W(110)/1L-GaSe junction by ML-r2SCAN+rVV10 → work of separation without relaxation 1.78 J/m^2